Estimates, from a fitted model

# ML-estimated thermal conductivity [W/mK]; ML-estimated tensile modulus [GPa]
Li$_2$H$_5$F$_7$, 2.8 31
Ba$_{0.6}$Sr$_{0.4}$SnO$_3$, 3.7 230
Li$_2$ZrSeO$_6$, 3.6 190
ZnSnP$_{1.59}$As$_{0.41}$, 3.7 100
Zn(TlTe$_2$)$_2$, 0.67 33
LiY$_{0.99}$Er$_{0.01}$F$_4$, 5.6 90
monoclinic Yb$_2$Y$_2$Er$_2$Si$_6$O$_{21}$ (C2/m), 4.2 190
Sn$_3$Ge$_2$Te$_6$, 0.63 33
NiH$_6$Mg$_4$S$_2$O$_{14}$, 3.1 100
BiOCl$_{0.22}$I$_{0.78}$, 0.9 52
Te0.03S0.97, 1.5 16
BaPr$_2$Te$_4$, 0.9 52
Ba$_2$SrTi$_3$N$_6$, 4.2 130
LiTe, 2.3 29
K$_3$NaTe$_2$, 1.4 20
Ba$_4$Ge$_3$Se$_{10}$, 0.75 40
Zn$_4$GeAs$_4$, 2.6 100
Mg2Sn0.2Si0.8, 4.3 100
VGeS3, 3.4 63
PdCl$_4$, 3.3 21
NiSb$_3$, 21 100
Y$_3$TiSb$_5$, 11 110
Zr$_{0.21}$Ti$_{0.79}$CoSb, 14 190
ZnSnP0.28As1.72, 2.5 80